Estimates for ideal, clean interfaces

I-42d CuBS2(101) on C2/m Sc2Si2O7(110); estimated r2SCAN+rVV10; separation work: 0.56 J/m^2
Nb(100)/Cu₂ZnSnS₄(100); estimated r2SCAN+rVV10 (remark: this method failed a lab check: work of separation); separation work: 3.52 J/m^2
P4/nmm ZrS(001) on P21/m ZrSe3(001); estimated r2SCAN+rVV10 (remark: this method failed a lab check: work of separation); separation work: 1.04 J/m^2
Ta₂Si(112)/Sb(0001); estimated r2SCAN+rVV10; separation work: 2.18 J/m^2
VS₄(111̄)/InSb(111)A; estimated r2SCAN+rVV10; separation work: 0.39 J/m^2
I4/mmm Ca4P2O(001) on Fm-3m Rb2PtCl6(100); estimated r2SCAN+rVV10; separation work: 0.3 J/m^2
Ag(111) deposited on Si₃N₄(101̄0) (α-silicon nitride structure); estimated r2SCAN+rVV10 (remark: this method failed its lab check); ideal work of separation (W_sep): 1.33 J/m^2
LaRu₂(100)/MgGeN₂(010); estimated r2SCAN+rVV10 (remark: this method failed a lab check: work of separation); separation work: 2.79 J/m^2
PdTe₂(0001)/Th(110); estimated r2SCAN+rVV10; separation work: 2.54 J/m^2
Rh₂P(111)/bcc W(111); estimated r2SCAN+rVV10; separation work: 4.57 J/m^2
CaI₂(0001)/Ag₃AsS₄(010); estimated r2SCAN+rVV10; separation work: 0.21 J/m^2
Hf(0001)/Ti₃AlN(110); estimated r2SCAN+rVV10; separation work: 3.85 J/m^2
ZrIr₃(111)/hexagonal Co(0001); estimated r2SCAN+rVV10; separation work: 4.4 J/m^2
Fm-3m Pd(100) on R-3m Ca2PI(10-14); estimated r2SCAN+rVV10 (remark: this method failed a lab check: work of separation); separation work: 1.99 J/m^2
VNi₃(001)/Ti(0001); estimated r2SCAN+rVV10; separation work: 5.5 J/m^2
Cr(110) deposited on OsB₂(110) (ruthenium diboride structure); estimated r2SCAN+rVV10 (remark: this method has passed no lab check, and failed one on pairs that react); ideal work of separation (W_sep): 4.7 J/m^2
MoGe₂(101)/cubic CdS(110); estimated r2SCAN+rVV10 (remark: this method failed a lab check: work of separation); separation work: 1.22 J/m^2
YAlO₃(100)/SrSb₂O₆(101̄1); estimated r2SCAN+rVV10; separation work: 1.55 J/m^2
MoC(101̄0)/Al(100); estimated r2SCAN+rVV10; separation work: 4.35 J/m^2
HgF₂(110)/CoF₂(110); estimated r2SCAN+rVV10; separation work: 0.78 J/m^2
Pb(111)/SrSn(010); estimated r2SCAN+rVV10; separation work: 0.85 J/m^2
HfH₂(101)/MgI₂(0001); estimated r2SCAN+rVV10 (remark: this method failed a lab check: work of separation); separation work: 0.21 J/m^2
fcc Co(100)/Ag₂BaSnS₄(001); estimated r2SCAN+rVV10 (remark: this method failed a lab check: work of separation); separation work: 2.12 J/m^2
PbI₂(0001)/TeO₂(110); estimated r2SCAN+rVV10; separation work: 0.18 J/m^2
I4/mmm In(110) on P63/mmc Mg(10-11); estimated r2SCAN+rVV10; separation work: 1.27 J/m^2
Ni₃B(001)/Ag(100); estimated r2SCAN+rVV10; separation work: 2.75 J/m^2
Fe₃Al₂Si₄(001)/TcP₃(100); estimated r2SCAN+rVV10 (remark: this method failed a lab check: work of separation); separation work: 2.91 J/m^2
Ni₃Sn₄(001)/CaAg(111); estimated r2SCAN+rVV10; separation work: 1.81 J/m^2
ScPt(111)/Pt₂Si(101); estimated r2SCAN+rVV10; separation work: 2.92 J/m^2
Co₂FeSi(100)/AuZn(100); estimated r2SCAN+rVV10; separation work: 3.44 J/m^2
PrOI(001)/SiO₂(100) (P4₁2₁2); estimated r2SCAN+rVV10; separation work: 0.57 J/m^2
Cr(110) deposited on HfSi(111) (FeB structure); estimated r2SCAN+rVV10 (remark: this method has passed no lab check, and failed one on pairs that react); ideal work of separation (W_sep): 3.6 J/m^2